Machine-learning estimates, not calculations

1. Ni3Sn4(20-1) [C2/m]/V6Si5(010) [Ibam]: surrogate r²SCAN+rVV10 work of separation per unit area 3.15 J m-2
2. Pnma Pd3B(110) on Im-3m V(110): surrogate r²SCAN+rVV10 work of separation per unit area 4.44 J m-2
3. Ta3AlC2(0001) [P63/mmc]/AlB2(0001) [P6/mmm]: surrogate r²SCAN+rVV10 work of separation per unit area 6.67 J m-2
4. SrMg(100) [Pm-3m]/RbN3(112) [I4/mcm]: surrogate r²SCAN+rVV10 (remark: this method failed a lab check: work of separation) work of separation per unit area 0.55 J m-2
5. Ir(111)–thortveitite-type Sc2Si2O7(110) interface: surrogate r²SCAN+rVV10 (remark: this method failed a lab check: a work of adhesion's change between two substrates) interface separation energy 0.96 J m-2
6. CoGe(100) [C2/m]/KF(100) [Fm-3m]: surrogate r²SCAN+rVV10 (remark: this method failed a lab check: work of separation) work of separation per unit area 0.41 J m-2
7. Pt(111) [Fm-3m]/Mo3Ge(111) [Pm-3n]: surrogate r²SCAN+rVV10 work of separation per unit area 4.97 J m-2
8. Pt(111) [Fm-3m]/HgCdO2(11-1) [C2/m]: surrogate r²SCAN+rVV10 (remark: this method failed a lab check: work of separation) work of separation per unit area 1.64 J m-2